Neural-network predictions

compound & symmetry & method & modulus of rigidity [GPa] \\
\hline
SrLaNi2Ge4 & No. 38 & ML-PBEsol & 49 \\